Estimated by a model fitted to DFT

{"formula": "hexagonal LaCu2(0001) on top of face-centered cubic Pt(111)", "xc": "ML-estimated r2SCAN+rVV10", "work of separation (WoS) [J/m^2]": 4.04}
{"formula": "face-centered cubic Th(111) on top of t-ZrO2(101)", "xc": "ML-estimated r2SCAN+rVV10", "remark": "this method failed a lab check: work of separation", "work of separation (WoS) [J/m^2]": 1.88}
{"formula": "P6/mmm ThNi2(10-10) on P63/mmc LaSeF(10-12)", "xc": "ML-estimated r2SCAN+rVV10", "remark": "this method failed a lab check: work of separation", "work of separation (WoS) [J/m^2]": 1.89}
{"formula": "Fdd2 Au2O3(110) on P-4m2 HgCdTe2(100) [zincblende (110)]", "xc": "ML-estimated r2SCAN+rVV10", "work of separation (WoS) [J/m^2]": 1.69}
{"formula": "CrSi2-type NbGe2(10-11) on top of delafossite PtCoO2(0001)", "xc": "ML-estimated r2SCAN+rVV10", "work of separation (WoS) [J/m^2]": 5.08}
{"formula": "SrSnO3(001) (orthorhombic perovskite type)–Sr(001) interface", "xc": "ML-estimated r2SCAN+rVV10", "remark": "this method failed a lab check: a work of adhesion's change between two substrates", "interfacial cleavage energy [J/m^2]": 2.4}
{"formula": "RuO2(101) (rutile type)–Be(0001) interface", "xc": "ML-estimated r2SCAN+rVV10", "remark": "this method has passed no lab check, and failed one on pairs that react", "interfacial cleavage energy [J/m^2]": 4.07}
{"formula": "P4/nmm SnO(001) on Fm-3m MnS(100)", "xc": "ML-estimated r2SCAN+rVV10", "work of separation (WoS) [J/m^2]": 0.59}
{"formula": "TaN(11-20) [P-6m2] on top of tetragonal AlGaAs2(100) [zincblende (110)]", "xc": "ML-estimated r2SCAN+rVV10", "remark": "this method failed a lab check: work of separation", "work of separation (WoS) [J/m^2]": 1.86}
{"formula": "P-31m Ta2N(11-2-1) on Fm-3m GeTe(110)", "xc": "ML-estimated r2SCAN+rVV10", "remark": "this method failed a lab check: work of separation", "work of separation (WoS) [J/m^2]": 1.94}
{"formula": "trigonal SiTe2(0001) on top of hexagonal VP(10-10)", "xc": "ML-estimated r2SCAN+rVV10", "work of separation (WoS) [J/m^2]": 0.56}
{"formula": "cubic Cu3NbS4(110) on top of monoclinic ZrSe3(001)", "xc": "ML-estimated r2SCAN+rVV10", "work of separation (WoS) [J/m^2]": 0.52}
{"formula": "HfN(110) (rock salt type)–K(110) interface", "xc": "ML-estimated r2SCAN+rVV10", "remark": "this method has passed no lab check, and failed one on pairs that react", "interfacial cleavage energy [J/m^2]": 1.26}
{"formula": "β-DyH2(111) on top of CsCl-type VTc(111)", "xc": "ML-estimated r2SCAN+rVV10", "work of separation (WoS) [J/m^2]": 2.72}
{"formula": "hexagonal CaP(10-10) on top of cubic SrTiO3(110)", "xc": "ML-estimated r2SCAN+rVV10", "work of separation (WoS) [J/m^2]": 1.41}
{"formula": "pyrite-type PtAs2(110) on top of cubic Y3Al5O12(110)", "xc": "ML-estimated r2SCAN+rVV10", "work of separation (WoS) [J/m^2]": 1.34}
{"formula": "LaB6(111) (calcium hexaboride type)–Ca(001) interface", "xc": "ML-estimated r2SCAN+rVV10", "remark": "this method has passed no lab check, and failed one on pairs that react", "interfacial cleavage energy [J/m^2]": 1.43}
{"formula": "TiC(110) (rock salt type)–Rh(001) interface", "xc": "ML-estimated r2SCAN+rVV10", "remark": "this method has passed no lab check, and failed one on pairs that react", "interfacial cleavage energy [J/m^2]": 5.37}
{"formula": "rhombohedral Bi(01-12) on top of cubic Li2S(111)", "xc": "ML-estimated r2SCAN+rVV10", "remark": "this method failed a lab check: work of separation", "work of separation (WoS) [J/m^2]": 0.25}
{"formula": "monoclinic MoTe2(001) on top of rhombohedral Ti5Al2C3(0001)", "xc": "ML-estimated r2SCAN+rVV10", "work of separation (WoS) [J/m^2]": 2.29}
{"formula": "cubic MgAu(100) on top of cubic LiCl(100)", "xc": "ML-estimated r2SCAN+rVV10", "remark": "this method failed a lab check: work of separation", "work of separation (WoS) [J/m^2]": 0.38}
{"formula": "P-4m2 AlInP2(100) [zincblende (110)] on Fddd Ag2SeO4(011)", "xc": "ML-estimated r2SCAN+rVV10", "work of separation (WoS) [J/m^2]": 1.7}
{"formula": "ε-Ni3N(11-21) on top of NaCl-type PaN(111)", "xc": "ML-estimated r2SCAN+rVV10", "work of separation (WoS) [J/m^2]": 5.74}
{"formula": "tetragonal Fe2B(101) on top of tetragonal HfH2(112)", "xc": "ML-estimated r2SCAN+rVV10", "work of separation (WoS) [J/m^2]": 3.69}
{"formula": "MgCu2-type NdPt2(100) on top of hexagonal ScB2(11-20)", "xc": "ML-estimated r2SCAN+rVV10", "work of separation (WoS) [J/m^2]": 3.65}
{"formula": "rutile-type IrO2(110) on top of fcc Cu(110)", "xc": "ML-estimated r2SCAN+rVV10", "work of separation (WoS) [J/m^2]": 2.36}
{"formula": "trigonal Sm2O2S(0001) on top of cubic RuSi(100)", "xc": "ML-estimated r2SCAN+rVV10", "work of separation (WoS) [J/m^2]": 1.67}
{"formula": "cubic BaO(100) on top of rhombohedral Ca2AsI(10-14)", "xc": "ML-estimated r2SCAN+rVV10", "work of separation (WoS) [J/m^2]": 0.6}
{"formula": "full-Heusler Co2MnSn(111) on top of cubic TiRu(111)", "xc": "ML-estimated r2SCAN+rVV10", "work of separation (WoS) [J/m^2]": 5.39}
{"formula": "orthorhombic Ir3Si4(100) on top of tetragonal YB4(100)", "xc": "ML-estimated r2SCAN+rVV10", "work of separation (WoS) [J/m^2]": 3.08}
{"formula": "rhombohedral LiPb(01-12) on top of cubic SrO(100)", "xc": "ML-estimated r2SCAN+rVV10", "remark": "this method failed a lab check: work of separation", "work of separation (WoS) [J/m^2]": 0.68}
{"formula": "tetragonal YSi2(001) on top of rutile-type RuO2(110)", "xc": "ML-estimated r2SCAN+rVV10", "work of separation (WoS) [J/m^2]": 3.1}